# Approximate values from a learned model for real and hypothetical materials

Ba1 Co1 La2 Mg1 (P4/mmm, tetragonal)
functional: ML-DFT (r2SCAN)
plasma frequency ω<sub>p</sub>: 2.84 eV

Ca1 Ge3 Ni1 (Cmmm, orthorhombic)
functional: ML-DFT (r2SCAN)
plasma frequency ω<sub>p</sub>: 4.32 eV

Ba1 Ni1 Pd1 Se1 (R3m, rhombohedral)
functional: ML-DFT (r2SCAN)
plasma frequency ω<sub>p</sub>: 1.91 eV

ScRhPtSn (F-43m)
functional: ML-DFT (r2SCAN)
plasma frequency ω<sub>p</sub>: 5.28 eV